ML estimates for known or invented materials:

[ML-r²SCAN+rVV10] amorphous Ge50Ti28Si22 oxide (remark: a learned potential made the glass): formation energy E_f = -2.41 eV atom⁻¹
[ML-DFT-r2SCAN] V8NiSc7O16 (space group P1): elastic shear modulus = 82 GPa
[ML-DFT-r2SCAN] (Li,Tb)O_x-inserted amorphous SiO2/HfO2 (inserted cations: 75% Li, 25% Tb) (remark: a learned potential made the glass; this method failed a lab check; the HfO2 is largely crystalline): threshold voltage shift = -0.766 V
[ML-HSE06 + spin-orbit coupling] Al0.75Ga0.25As0.875Sb0.125–Al0.25Ga0.75As0.75P0.25 heterointerface, (001) orientation, at the in-plane lattice constant of GaAs (remark: this method failed a lab check): E_c(Al0.25Ga0.75As0.75P0.25) - E_c(Al0.75Ga0.25As0.875Sb0.125) = 0.12 eV
[ML-r²SCAN+rVV10] Y8Te9 (space group R-3m), Y and Te on each other's sites, charge: 0: swap energy ΔE_swap for two nearby atoms = 5.64 eV
[ML-r²SCAN+rVV10 with HSE06 band edges] tetragonal lithium hydroxide (001)/rhombohedral cesium dichloroiodide (12-32) heterojunction: E_v(LiOH) - E_v(CsICl2) = 0.30 eV
[ML-DFT-r2SCAN] Ti3GaC2(0001) (space group P63/mmc): E_ads(H) from r2SCAN = -1.49 eV
[ML-DFT-HSE06] Rb2GdGa3P4AuO18 (space group P-1): predicted VBM–CBM gap = 2.11 eV
[ML-r²SCAN+rVV10] glassy silicon aluminum oxynitride (Al/(Si+Al) = 0.33, N/(N+O) = 0.45) (remark: a learned potential made the glass): mass density (ρ) = 2.87 g/cc
[ML-DFT-r2SCAN] La2InH7C5O7 (space group I4/mmm), (In_La + La_In) defect complex, charge: 0: swap energy ΔE_swap for two nearby atoms = 2.32 eV
[ML-r²SCAN+rVV10] Sr2Sc2O5 (space group Pbam), (010) surface: ionization potential = 4.62 eV
[ML-DFT-r2SCAN] SrMo2O4 (space group Pmmn), absolute temperature 300 K: k_L (no isotope scattering) = 12.3 W/m·K